Estimates from a network trained on simulations

| compound | symmetry | case | theory | result |
|---|---|---|---|---|
| In5Ga4 | No. 12 | - | ML-r2SCAN meta-GGA | reflectivity for light of wavelength 633 nm 85.0 % |
| Ag2(VO3)Cl | No. 62 | - | ML-r2SCAN meta-GGA | hole effective mass along the c axis 5.4 m_e |
| Al2Zn2In | No. 71 | - | ML-r2SCAN meta-GGA | longitudinal acoustic velocity 4.26 km s⁻¹ |
| SnO2Se2Cl8 | No. 15 | - | ML-r2SCAN meta-GGA | r2SCAN band gap without spin-orbit coupling 3.19 eV |
| Li2CuTiO4 | No. 12 | temp. 300 K | ML-r2SCAN+U | heat-carrier mean free path (median) 10.5 nm |
| BaCr2S4 | No. 2 | - | ML-r2SCAN+rVV10 | saturation magnetic polarisation Js 0.001 T |
| LiCuGa2Te2Zn2 | No. 5 | temp. 300 K | ML-r2SCAN+rVV10 | lattice thermal conductivity at a grain size of 100 nm 3.19 W/mK |
| Y9Ti3Cu16Ni8 | Amm2 | - | ML-r2SCAN meta-GGA | ε2 at 3 eV excluding the intraband (Drude) term 12.2 |
| MgZr3C3O | R3m | - | ML-r2SCAN meta-GGA | color coordinate L* 66.9 |
| Mg8Sc4PtRh3 | No. 12 | - | ML-r2SCAN meta-GGA | density of states at the Fermi level 0.560 per eV per atom |
| ordered ScHf0.5Ti0.5Ir2 | No. 25 | - | ML-r2SCAN meta-GGA | electronic density of states N(EF) with SO coupling 0.508 per eV per atom |
| interface of Hg0.375Zn0.375Cd0.25S0.125Se0.5625Te0.3125 with Al0.3125Ga0.6875As0.5Sb0.5 on a (001) GaAs0.0625Sb0.9375 substrate | - | - | ML-HSE06+SOC | predicted energy gap of Al0.3125Ga0.6875As0.5Sb0.5 0.78 eV |
| Co2Pt3Cu | No. 123 | - | ML-r2SCAN meta-GGA | bulk modulus B 223 GPa |
| BaTh(NbO4)2 | C2/c | at 300 K | ML-r2SCAN meta-GGA | phonon thermal diffusivity 0.93 mm²/s |
| NiCu5Au4 | No. 123 | - | ML-r2SCAN meta-GGA | ε2 at 5 eV excluding the intraband (Drude) term 5.10 |
| Pt3Ni20B6 | No. 225 | neutral nickel vacancy, Ni-rich | ML-r2SCAN meta-GGA | ΔM_tot 0.00 Bohr magnetons |